Machine-learning estimates, not calculations

crystal; symmetry; case; functional; result
sinoite (Si2N2O); -; Al on Si's site next to Ca on Si's site; ML-HSE06; binding energy with the Fermi level at the conduction band's bottom -1.47 eV
zinc-blende GaP; F-43m; single N atom replacing P in the first coordination shell of a single Se atom replacing P; estimated HSE06; pair binding energy (N_P(0) + Se_P(+1) → N_P–Se_P(+1)) 0.04 eV
β-Ga2O3; -; Li_Ga-Y_Ga pair; estimated HSE06; binding energy, neutral complex from neutral partners 0.57 eV
c-In2O3; -; Nb_In-Fe_i pair; estimated HSE06; fixed-charge binding energy for Nb_In(+2) + Fe_i(+3) → Nb_In–Fe_i(+5) -1.84 eV
HfZrO4; Pc; Ge_Hf-Si_Zr pair, an ordered alloy; surrogate HSE06; binding energy for Ge_Hf(0) + Si_Zr(+1) → Ge_Hf–Si_Zr(+1) 0.52 eV
4H-SiC; -; P substituting for Si directly beside Au at a site normally held by Si; surrogate HSE06; complex binding energy, Au_Si(-3) + P_Si(+1) → Au_Si–P_Si(-2) 1.37 eV
polar orthorhombic HfO2; -; nearest-neighbor pair of a Cr atom at an interstitial site and Sc on the Hf site; ML-HSE06; charge-conserving binding energy for Sc_Hf(-1) + Cr_i(-1) → Sc_Hf–Cr_i(-2) 0.08 eV
monoclinic ZrO2; -; W on Zr's site next to Y on Zr's site; ML-HSE06; Fermi-level-dependent binding energy at the host's own trapped hole's level 0.14 eV
rhombohedral LaAlO3; R-3c; Cu on Al's site next to Ta on La's site; ML-HSE06; stabilization energy of the pair in Cu_Al(-2) + Ta_La(+2) → Cu_Al–Ta_La(0) 1.07 eV
zinc-blende SiGe; F-43m; Li interstitial in the first coordination shell of one Sb atom in place of a host Si atom, an ordered alloy; ML-predicted HSE06; charge-neutral pair binding energy 0.11 eV
2H-MoS2; P63/mmc; Ge on Mo's site next to Zn on Mo's site; estimated HSE06; neutral-state association energy 0.38 eV
germanium; -; substitutional Mg on the Ge site with Mg at a site normally held by Ge as its nearest neighbour; ML-estimated HSE06; binding energy (attraction positive) for Mg_Ge(-2) + Mg_Ge(-2) + 3 h⁺ → Mg_Ge–Mg_Ge(-1) -0.08 eV